Formula	Symmetry	Theory	Birefringence Δn at 589 nm
YLaAg2Cl8	P1, No. 1	ML-r2SCAN+rVV10 shifted to the HSE06 gap	0.043
TaNpO6	C2, No. 5	ML-r2SCAN+rVV10 shifted to the HSE06 gap	0.079
InP4	P21/c	ML-r2SCAN shifted to the HSE06 gap	0.50
Cs3Al2(PO4)3	Cmc21	ML-r2SCAN shifted to the HSE06 gap	0.0058
K2CaP2O6	C2/m, No. 12	ML-r2SCAN shifted to the HSE06 gap	0.0135
CsLiMgH4	Pm	ML-r2SCAN shifted to the HSE06 gap	0.0186
MoF4	C2/m	ML-r2SCAN+rVV10 shifted to the HSE06 gap	0.166
Mg2HgSeS2	Cmc21, No. 36	ML-r2SCAN+rVV10 shifted to the HSE06 gap	0.047
CuBeSi2P4	I-4	ML-r2SCAN shifted to the HSE06 gap	0.130
Mg3TlP3	I212121, No. 24	ML-r2SCAN+rVV10 shifted to the HSE06 gap	0.144
GaPoBr	Pnnm, No. 58	ML-r2SCAN shifted to the HSE06 gap+SOC	0.73
Sn7SiO16	P-1, No. 2	ML-r2SCAN shifted to the HSE06 gap	0.058
La4MgO8	P1, No. 1	ML-r2SCAN shifted to the HSE06 gap	0.094
AgMn(SeO4)2	P-1, No. 2	ML-r2SCAN shifted to the HSE06 gap	0.134
SrO2	Cmcm	ML-r2SCAN shifted to the HSE06 gap	0.154
Ni2B2O5	P212121, No. 19	ML-r2SCAN shifted to the HSE06 gap	0.043